Output of a DFT surrogate for real and hypothetical materials (not calculations):

ML-r²SCAN run on Ca6MgAg5 [P-62m] finished: plasmonic quality −ε1/ε2 at 633 nm = 1.80
ML-r²SCAN run on hexagonal Ta2RhGa3 [P6_3/mmc] finished: plasmonic quality −ε1/ε2 at 633 nm = 0.00
ML-r²SCAN run on tetragonal La5MgIn4 [P4/mmm] finished: plasmonic quality −ε1/ε2 at 633 nm = 0.16
ML-r²SCAN run on orthorhombic ZrMnRh [Imma] finished: plasmonic quality −ε1/ε2 at 633 nm = 0.04
ML-r²SCAN run on orthorhombic La3Zn4NiPd3 [Immm] finished: plasmonic quality −ε1/ε2 at 633 nm = 0.33
ML-r²SCAN run on hexagonal Zr3NiMgPtGa3 [P-6] finished: plasmonic quality −ε1/ε2 at 633 nm = 0.00
ML-r²SCAN run on orthorhombic MoNi2Rh [Pnma] finished: plasmonic quality −ε1/ε2 at 633 nm = 0.01
ML-r²SCAN run on CoNiZnSr [P-43m] finished: plasmonic quality −ε1/ε2 at 633 nm = 0.29
ML-r²SCAN run on Au2GeGa [Pmmn] finished: plasmonic quality −ε1/ε2 at 633 nm = 0.77
ML-r²SCAN run on hexagonal BaLa2Au6 [P6/mmm] finished: plasmonic quality −ε1/ε2 at 633 nm = 0.56
ML-r²SCAN run on tetragonal BaCo18Ge3Sb2 [P-42m] finished: plasmonic quality −ε1/ε2 at 633 nm = 0.22
ML-r²SCAN run on Tm3Ir [Pnma] finished: plasmonic quality −ε1/ε2 at 633 nm = 0.05
ML-r²SCAN run on monoclinic Y2AuSi [P2_1/m] finished: plasmonic quality −ε1/ε2 at 633 nm = 0.06
ML-r²SCAN run on orthorhombic SrScRh [Pnma] finished: plasmonic quality −ε1/ε2 at 633 nm = 0.07
ML-r²SCAN run on monoclinic Ba2AgYZn [P2_1/m] finished: plasmonic quality −ε1/ε2 at 633 nm = 0.44
ML-r²SCAN run on rhombohedral Ni4Mg3In [R-3m] finished: plasmonic quality −ε1/ε2 at 633 nm = 0.50
ML-r²SCAN run on trigonal Hf4RhAg [P-3m1] finished: plasmonic quality −ε1/ε2 at 633 nm = 0.05
ML-r²SCAN run on hexagonal UY2Cu6 [P6/mmm] finished: plasmonic quality −ε1/ε2 at 633 nm = 1.09
ML-r²SCAN run on monoclinic Co8GeCa2 [C2/m] finished: plasmonic quality −ε1/ε2 at 633 nm = 0.28
ML-r²SCAN run on orthorhombic Ti3Nb14In9Ru2 [Pmm2] finished: plasmonic quality −ε1/ε2 at 633 nm = 0.05
ML-r2SCAN+rVV10 run on monoclinic CuNb2Sb4 [Pm] finished: plasmonic quality −ε1/ε2 at 633 nm = 0.00
ML-r²SCAN run on Hf5Mn4Ga [Immm] finished: plasmonic quality −ε1/ε2 at 633 nm = 0.02
ML-r²SCAN run on PrCo12B6 [Cmc21] finished: plasmonic quality −ε1/ε2 at 633 nm = 0.09
ML-r²SCAN run on tetragonal NdSi2PtAu [I4/mmm] finished: plasmonic quality −ε1/ε2 at 633 nm = 0.00